Machine-learning estimates, not calculations

crystal & functional & remark & result \\
\hline
orthorhombic MoGe$_{2}$(101) on a rhombohedral Ni$_{3}$C(11$\bar{2}$3) substrate & ML-r²SCAN+rVV10 & - & work per unit area to separate the interface into two free surfaces 3.5 J m-2 \\
F-43m BeS(100) on I41/a ZrGeO4(001) & ML-r²SCAN+rVV10 & - & work per unit area to separate the interface into two free surfaces 2.04 J m-2 \\
cubic TiPtGe(110) on a cubic BaSnO$_{3}$(100) substrate & ML-r²SCAN+rVV10 & - & work per unit area to separate the interface into two free surfaces 2.66 J m-2 \\
Fm-3m Co2MnGa(100) on Fm-3m ErAs(100) & ML-r²SCAN+rVV10 & - & work per unit area to separate the interface into two free surfaces 2.99 J m-2 \\
CuZn(110) on Al-ended Ti2AlC(0001) (211 MAX structure) & ML-r²SCAN+rVV10 & this method has passed no lab check, and failed one on pairs that react & reversible work per unit area to separate the interface into two free surfaces 2.7 J m-2 \\
Fm-3m NbN(100) on I-4 Ni3P(100) & ML-r²SCAN+rVV10 & - & work per unit area to separate the interface into two free surfaces 3.01 J m-2 \\
cubic Co$_{2}$MnGe(110) on a tetragonal Si$_{3}$Ge(112) [diamond structure (110)] substrate & ML-r²SCAN+rVV10 & this method failed a lab check: work of separation & work per unit area to separate the interface into two free surfaces 3.27 J m-2 \\
cubic NdMg$_{2}$(100) on a tetragonal SrTiN$_{2}$(001) substrate & ML-r²SCAN+rVV10 & this method failed a lab check: work of separation & work per unit area to separate the interface into two free surfaces 1.25 J m-2 \\
AgMg(110) bonded to Re-terminated ReB$_{2}$(0001) & ML-r²SCAN+rVV10 & this method has passed no lab check, and failed one on pairs that react & reversible work per unit area to separate the interface into two free surfaces 3.29 J m-2 \\
orthorhombic Ag$_{5}$SbS$_{4}$(110) on a tetragonal AgAlTe$_{2}$(101) substrate & ML-r²SCAN+rVV10 & - & work per unit area to separate the interface into two free surfaces 0.58 J m-2 \\
I41md TaAs(101) on P63mc CdS(10-10) & ML-r²SCAN+rVV10 & this method failed a lab check: work of separation & work per unit area to separate the interface into two free surfaces 1.16 J m-2 \\
hexagonal Pt$_{2}$B(0001) on a hexagonal Tm(0001) substrate & ML-r²SCAN+rVV10 & - & work per unit area to separate the interface into two free surfaces 4.7 J m-2 \\